Surrogate-model predictions

wurtzite ZnO, Ni_i–Mg_Zn center by ML-estimated HSE06 => binding energy Eb ((Mg_Zn–Ni_i)^{0} formed from Mg_Zn^{0} + Ni_i^{0}, positive means attraction) 0.03 eV
alpha-quartz SiO2 (#154), K_i–Se_O center by ML-HSE06 => binding energy Eb (neutral defects, positive means attraction) 0.56 eV
wurtzite GaN (P63mc), Ta on Ga's site next to Zn on Ga's site by surrogate HSE06 => binding energy Eb (EF at the VBM, positive means attraction) 0.74 eV
bixbyite In2O3, Fe_i–P_In center by ML-predicted HSE06 => binding energy Eb ((P_In–Fe_i)^{3+} formed from P_In^{2+} + Fe_i^{1+}, positive means attraction) -0.04 eV
diamond cubic Si (Fd-3m), Ga on Si's site next to Se on Si's site by ML-HSE06 => binding energy Eb (EF at the VBM, positive means attraction) 1.41 eV
cubic Y2O3 (Ia-3), Hf on Y's site next to Nb on Y's site by ML-HSE06 => binding energy Eb ((Hf_Y–Nb_Y)^{3+} formed from Hf_Y^{1+} + Nb_Y^{2+}, positive means attraction) -0.29 eV
zinc-blende Si0.5Ge0.5, K_Ge–C_Ge center, modeled as an ordered alloy by surrogate HSE06 => binding energy Eb ((C_Ge–K_Ge)^{1-} formed from C_Ge^{0} + K_Ge^{1-}, positive means attraction) 1.08 eV
4H-SiC (#186), complex of interstitial vanadium and a carbon self-interstitial by surrogate HSE06 => binding energy Eb (EF at the CBM, positive means attraction) 2.68 eV